# Estimates from a network trained on simulations for possibly hypothetical materials

With ML-r2SCAN, we obtain for Eu₂GeMoO₈ (P1̄) an electron effective mass of 25.5 m_e.
With ML-r²SCAN+rVV10, we obtain for HfP2Se7 (C2) an electron effective mass of 0.87 m_e.
Calculations on BaCu2TeO3S (P1) with ML-r²SCAN+rVV10 yield an electron effective mass of 0.99 m_e.
With ML-r2SCAN, we obtain for Sc₂Ba₂SiO₇ (P2₁) an electron effective mass of 1.35 m_e.
Calculations on Hf₅Ca₂O₁₂ (P1̄) with ML-r2SCAN yield an electron effective mass of 2.74 m_e.
Calculations on NbLiFr₂S₄ (C2) with ML-r²SCAN+rVV10 yield an electron effective mass of 1.62 m_e.
With ML-r2SCAN, we obtain for InGdMoO6 (P42nm) an electron effective mass of 1.35 m_e.
With ML-HSE06 with spin-orbit coupling where it matters, over all directions, we obtain for SrAg2GeMoS6 (P-1) an electron effective mass of 2.05 m_e.
Calculations on NbZrCrO₆ (P4₂nm) with ML-r²SCAN+U yield an electron effective mass of 1.67 m_e.
Calculations on CrMoO5 (P-1) with ML-r2SCAN yield an electron effective mass of 5.5 m_e.
With ML-r²SCAN+rVV10, we obtain for CsMo2CuS4 (Cmc21) an electron effective mass of 1.97 m_e.
With ML-r2SCAN, we obtain for CuBaCs₂F₈ (P1̄) an electron effective mass of 22.7 m_e.
Calculations on PaKP₂ (R3̄m) with ML-r²SCAN+rVV10 yield an electron effective mass of 6.0 m_e.
Calculations on PdCu₂Cs₂Br₆ (C2/m) with ML-r²SCAN+rVV10 yield an electron effective mass of 1.89 m_e.
With ML-r2SCAN, we obtain for Ga₂SrSb₂S₇ (R32) an electron effective mass of 0.80 m_e.
Calculations on HgVSe2S (P-1) with ML-r²SCAN+rVV10 yield an electron effective mass of 1.87 m_e.